# Approximate values from a learned model (not simulated directly)

When the (001) surface of Ag3CuSi2Te6 (space group P-1) is calculated with an ML model of the study of adsorption in HSE06+D4 (starting from r²SCAN+rVV10's structures), the adsorption energy of O by HSE06+D4 is 1.31 eV.
When MnMoO<sub>2</sub>(01-12) surface (space group R-3m) is calculated with an ML model of the study of adsorption in HSE06 (starting from r²SCAN's structures), the adsorption energy of CO by HSE06 is -1.04 eV.
When CuIr<sub>3</sub>(0001) surface (space group R-3m) is calculated with ML-r2SCAN meta-GGA, the adsorption energy of H by r2SCAN is -0.48 eV.
We ran ML-r2SCAN meta-GGA on ZrAl<sub>3</sub>Ga<sub>12</sub>Fe<sub>9</sub>Ir<sub>8</sub>(211) surface (space group Fm-3m) and found that its adsorption energy of OH by r2SCAN is -1.36 eV.
We ran ML-r2SCAN meta-GGA on NbAgPdSO<sub>3</sub>(10-1) surface (space group Cm) and found that its adsorption energy of CO by r2SCAN is -1.12 eV.
We ran ML-BEEF-vdW, on RPBE's structures on Cr<sub>5</sub>Si<sub>4</sub>(101) surface (space group Pnma) and found that its adsorption energy of H by BEEF-vdW is -0.57 eV.
We ran an ML model of the study of adsorption in HSE06+D4 (starting from r²SCAN's structures) on InSnSiN<sub>3</sub>(11-2) surface (space group Pm) and found that its adsorption energy of H by HSE06+D4 is -1.10 eV.
We ran ML-r2SCAN meta-GGA on the (112) surface of NdRh2Ga2 (space group I4/mmm) and found that its adsorption energy of O by r2SCAN is -0.58 eV.